Machine-learning estimates, not calculations

crystal, space group, case, functional, remark, result
4H-SiC, P63mc, interstitial Cu atom with an interstitial Fe atom as its nearest neighbour, estimated HSE06, shallow levels aren't counted, energy of the +2/+1 transition above the valence band top 1.5 eV
baddeleyite-type HfO2, -, complex of the O monovacancy and the Be_i defect at nearest-neighbour separation, surrogate HSE06, shallow levels aren't counted, 0/-1 ionization level above the VBM 5.09 eV
monoclinic ZrO2, -, Ga on Zr's site next to Ni on Zr's site, ML-estimated HSE06, shallow levels aren't counted, location of ε(-2/-3) above the valence band edge 1.89 eV
α-Al2O3, R-3c, beryllium atom occupying an aluminum site paired with carbon substituting for oxygen, ML-predicted HSE06, shallow levels aren't counted, +5/+3 thermodynamic level (from VBM) 1.4 eV